## orthorhombic TiGe$_{2}$ (010)/monoclinic Ga$_{4}$GeO$_{8}$ (20$\bar{1}$) interface
ML-r2SCAN+rVV10 results
remark: this method failed a lab check
separation work: 0.81 J/m2

## Zr$_{2}$TiAu$_{4}$ (space group I4/mmm)
ML-r²SCAN results
plasma frequency ω$_{p}$: 3.06 eV